Estimates, from a fitted model

compound | ML-estimated bandgap [eV]
GaZnAsO = 1.59
K8NbP0.05As4.95Pb (C2/c) = 0.92
RbLaMo2O8 = 3.99
Ge0.85Sn0.15S2 = 3.17
Ba0.99Ni0.01Sm2S4 = 2.61
Cd0.95Zn0.05SO3 = 4.62
K2Ga3AgSe6 = 1.94
Ba3Tb(PO4)3 = 6.89